Formula & Space group & Case & Method & Remark & Result \\
\hline
ZnSe & F$\bar{4}$3m, No. 216 & Fe on the Zn site & ML-r2SCAN with HSE06 band edges & further charges may be stable & transition level above valence band (0/-1) 2.46 eV \\
Al$_{2}$O$_{3}$–Y$_{2}$O$_{3}$–SiO$_{2}$–TiO$_{2}$ glass (37.3 mol% Al$_{2}$O$_{3}$, 21.4 mol% Y$_{2}$O$_{3}$, 23.8 mol% SiO$_{2}$, 17.5 mol% TiO$_{2}$) & - & - & an ML model of a learned potential & - & density 3.62 g/cm³ \\
junction between Ba$_{0.5}$Pb$_{0.5}$Hf$_{0.25}$Sn$_{0.75}$O$_{3}$ and Sr$_{0.5}$Pb$_{0.5}$Sn$_{0.75}$Ti$_{0.25}$O$_{3}$ (substrate: NdScO$_{3}$(001)) & - & - & an ML model of a dielectric-dependent hybrid+SOC & this method failed a lab check & electron barrier from the first layer into the second 0.14 eV \\
Ba$_{2}$BiScTe$_{5}$ & Cmc2$_{1}$, No. 36 & bismuth–scandium anti-site defect pair, charge: 0 & ML-r2SCAN+rVV10 & - & energy to exchange two nearby atoms 0.23 eV \\
Sc$_{6}$Fe$_{4}$Co$_{6}$Si$_{7}$ & P6$_{3}$/mcm, No. 193 & - & ML-r²SCAN & without LO-TO splitting & top optical phonon 428 cm⁻¹ \\
Hf$_{3}$Te$_{4}$ & C2/m, No. 12 & - & ML-r²SCAN & - & mean linear thermal expansion at 300 K 11.8 ppm/K \\
PbWO$_{4}$ & I4$_{1}$/a, No. 88 & (101) surface plane & ML-r2SCAN+rVV10 & - & ionization potential 6.18 eV \\
Na$_{6}$GeBr$_{8}$ & I4/mmm, No. 139 & - & ML-r2SCAN+rVV10 & - & hole mass 1.71 m_e \\
Li3Se7 & P212121 & N on Se's site & ML-r2SCAN with HSE06 band edges & further charges may be stable & transition level above valence band (0/-1) 0.83 eV \\
BaCa$_{14}$Ge$_{6}$ & Pmma, No. 51 & - & ML-r2SCAN+rVV10 & - & estimated band gap 0.00 eV \\
CaFe2F10 & Pc & - & ML-r2SCAN+U and HSE06 & - & static permittivity 6.17 \\
Ca$_{2}$MgBiAs & P2$_{1}$/m, No. 11 & - & ML-r2SCAN and r2SCAN+rVV10 & - & static permittivity 17.4 \\
Al$_{7}$InGa$_{8}$P$_{16}$ & P$\bar{3}$m1, No. 164 & Co on the Ga site & ML-HSE06 & further charges may be stable & transition level above valence band (0/-1) 0.26 eV \\
Be$_{3}$In$_{2}$Ge$_{2}$O$_{10}$ & C2/c, No. 15 & - & ML-r²SCAN & - & electronic permittivity 3.55 \\
CuZnPt$_{2}$ & P4/mmm, No. 123 & (111) surface plane & ML-BEEF-vdW, on RPBE's structures & - & adsorption energy of S by BEEF-vdW -1.12 eV \\
RbBaPt$_{3}$AuTl$_{2}$In$_{2}$ & Pm, No. 6 & (001) surface plane & ML-PBEsol & - & surface energy 0.41 J/m² \\